ML-RPBE gives the (0001) surface of neodymium hydroxide (Nd(OH)$_3$) (space group No. 176) a CO adsorption energy (RPBE) of -0.1 eV.
an ML model of the study of adsorption in HSE06 (starting from r2SCAN's structures) gives the TiCdVO$_4$(010) surface (space group No. 63) a HSE06-calculated hydrogen adsorption energy ΔE_H of -0.1 eV.
ML-RPBE predicts that the Cr$_2$BC(10-10) surface (space group No. 194) has an E$_{ads}$(Cl) from RPBE of -0.9 eV.
an ML model of the study of adsorption in HSE06+D4 (starting from r2SCAN's structures) predicts that the (021) surface of Cu3Sb2 (space group Ibam) has an energy of adsorption of hydrogen from D4-corrected HSE06 of 0.0 eV.
an ML model of the study of adsorption in HSE06+D4 (starting from r2SCAN's structures) predicts that the (11-20) surface of LaGe2 (space group P-3m1) has an energy of adsorption of sulfur from D4-corrected HSE06 of -1.8 eV.
ML-RPBE gives the AgRh$_3$(111) surface (space group No. 221) an E$_{ads}$(O) from RPBE of 0.6 eV.
an ML model of the study of adsorption in HSE06 (starting from r2SCAN's structures) predicts that the (100) surface of HgZrO3 (space group P21/m) has a ΔE$_{ads}$(OH) at the HSE06 level of 2.4 eV.
an ML model of the study of adsorption in HSE06+D4 (starting from r2SCAN+rVV10's structures) predicts that the (001) surface of magnesium tin nitride (MgSnN$_2$) (space group No. 122) has a HSE06-D4 adsorption energy of CO of -1.7 eV.
ML-RPBE gives the Mg$_2$S$_3$(110) surface (space group No. 139) an E$_{ads}$(H) from RPBE of 0.7 eV.
ML-RPBE gives the SrAc$_2$O$_4$(110) surface (space group No. 122) an OH adsorption energy (RPBE) of 0.4 eV.
an ML model of the study of adsorption in HSE06 (starting from r2SCAN's structures) gives the YNi$_4$Ag(100) surface (space group No. 100) a HSE06-calculated hydrogen adsorption energy ΔE_H of -0.9 eV.
ML-RPBE gives the C$_{14}$H$_{14}$O$_2$S$_2$(110) surface (space group No. 15) an E$_{ads}$(C) from RPBE of 4.5 eV.
ML-DFT-r2SCAN gives the AgNi$_2$In$_5$(100) surface (space group No. 123) a F adsorption energy (r2SCAN) of -0.7 eV.
ML-RPBE predicts that the (100) surface of Rb2Al4O7 (space group P21/m) has an E$_{ads}$(H) from RPBE of 1.0 eV.
ML-DFT-r2SCAN predicts that the Na$_2$TaN$_2$(0001) surface (space group No. 164) has a N adsorption energy (r2SCAN) of 0.7 eV.
ML-DFT-r2SCAN predicts that the MgZr$_4$P$_5$(001) surface (space group No. 87) has a F adsorption energy (r2SCAN) of -1.3 eV.